Approximate values from a learned model for real and hypothetical materials:

crystal  method  Schottky barrier to the conduction band [eV]
Na(110) on HfSiO4(101) (zircon structure)  ML-r²SCAN+rVV10 with HSE06 band edges  2.29